Surrogate-model predictions

ML-estimated r2SCAN+rVV10 gives a cubic CoSi2 (111)/rhombohedral TeO3 (0001) stack (remark: this method failed a lab check: work of separation) a work of separation of 4.5 J m-2.
ML-estimated r2SCAN+rVV10 gives an orthorhombic NiB (110)/rhombohedral RbErS2 (0001) stack (remark: this method failed a lab check: work of separation) a work of separation of 0.44 J m-2.